According to ML-r2SCAN meta-GGA, Ba$_{3}$Rh$_{4}$Pb$_{2}$As$_{4}$ (space group P$\bar{3}$m1, No. 164) has a shear modulus of 26.4 GPa.
At the ML model of the study of adsorption in HSE06 (starting from r²SCAN's structures) level, the ScAuGa(210) surface (space group Pnma, No. 62) shows an adsorption energy of C by HSE06 of 2.63 eV.
According to ML-r2SCAN meta-GGA, LiTa3Os4 (space group R-3m) has a shear modulus of 142 GPa.
At the ML-r²SCAN with HSE06 band edges level, a vacant Cu site in CuNb$_{3}$O$_{8}$ (space group P2$_{1}$/c, No. 14) (at the defect's most favorable μ limit) (remark: further charges may be stable) shows a formation energy with Fermi level in mid gap of -0.39 eV.
According to ML-r²SCAN+U+rVV10, Fr$_{2}$TlCl$_{5}$ (space group Imm2, No. 44) has a mean electron effective mass of 0.65 electron masses.
At the ML-r2SCAN meta-GGA level, ruthenium containing dissolved hydrogen at 550 kelvin shows a free energy of segregation to grain boundaries of -0.51 eV.
According to ML-r2SCAN meta-GGA, the KLiF$_{2}$(010) surface (space group Cmcm, No. 63) has an ionization potential of 6.54 eV.
At the ML-r2SCAN meta-GGA level, SrCu4Al6 (space group P-6m2) shows a formation energy of -0.27 eV per atom.
At the ML-r2SCAN meta-GGA level, Li$_{2}$Ti$_{3}$Pd$_{2}$AuIn$_{2}$Nb (space group I$\bar{4}$m2, No. 119) shows a bulk modulus of 127 GPa.
According to ML-r2SCAN meta-GGA, a La$_{3}$Sn$_{7}$/F-terminated diamond(001) Schottky junction has an interface energy of -3.28 J/m².
According to an ML model of the study of adsorption in HSE06+D4 (starting from r²SCAN's structures), the Ca$_{2}$SbN$_{3}$(10$\bar{1}$) surface (space group C2/m, No. 12) has an adsorption energy of H by HSE06+D4 of -0.86 eV.
According to ML-r²SCAN with HSE06 band edges, a NiGa/AlGaN$_{2}$(0001) Schottky junction (remark: this method failed a lab check) has an electron barrier of 1.97 eV.
According to ML-HSE06 hybrid DFT, non-crystalline silicon-arsenic-selenium (5 at.% Si, 36 at.% As and 59 at.% Se) (remark: a learned potential made the glass) has an estimated gap without tail states of 2.30 eV.
According to ML-HSE06 hybrid DFT, monoclinic BaSmScMo2O10 (space group C2, monoclinic) has an electronic permittivity of 3.78.
According to ML-r²SCAN+rVV10, amorphous Sb18Se78Te4 (remark: a learned potential made the glass) has a formation energy of 0.00 eV/atom.
At the ML-HSE06 + spin-orbit coupling level, the interface of AlAsSb (Sb content 81.25%) with InAlSb (In content 12.5%) on GaSb(001) (remark: this method failed a lab check) shows an electron barrier from the first layer into the second of 0.09 eV.
At the ML-r2SCAN meta-GGA level, Ti$_{3}$In on a-Al$_{2}$O$_{3}$ (remark: a learned potential made the glass) shows a unrelaxed work of separation of 1.92 J/m².
At the ML-r²SCAN+rVV10 level, the (110) surface of SnIF3 (space group Cmc21) shows an ionization potential of 7.34 eV.
According to ML-r²SCAN+rVV10, CsAgS (space group P$\bar{6}$m2, No. 187) has a formation energy of -0.78 eV per atom.
At the ML-r2SCAN meta-GGA level, amorphous cobalt-iron-silicon-phosphorus (31 at.% Co, 31 at.% Fe, 15 at.% Si and 23 at.% P) (remark: a learned potential made the glass) shows a density of 6.87 g/cm³.
According to ML-r2SCAN meta-GGA, MnSc$_{3}$O$_{7}$ (space group P2$_{1}$, No. 4) has a hole mass of 4.9 m_e.
According to ML-HSE06 on a learned potential's paths, Al diffusion via vacancies in Al$_{8}$PAs$_{7}$ (space group R$\bar{3}$, No. 148) (ion charge: 3, path: the easiest) has a migration barrier of 1.60 eV.
According to an ML model of a dielectric-dependent hybrid + spin-orbit coupling, the interface of β-Al$_{0.75}$In$_{0.5}$Ga$_{0.75}$O$_{3}$ with β-(Al$_{0.75}$Ga$_{0.25}$)$_{2}$O$_{3}$ on β-Al$_{0.5}$Ga$_{1.5}$O$_{3}$($\bar{2}$01) (remark: this method failed a lab check) has an electron barrier from the first layer into the second of 1.11 eV.
According to ML-r²SCAN+U+rVV10, Fe(AsF$_{6}$)$_{2}$ (space group P$\bar{1}$, No. 2) (remark: without LO-TO splitting) has a highest zone-center phonon frequency of 768 cm⁻¹.